# Approximate values from a learned model for possibly hypothetical materials

Task: estimate the ML-r2SCAN result for Al3Nb2Ti6CN4 (space group C2).
Answer: shear modulus 132 GPa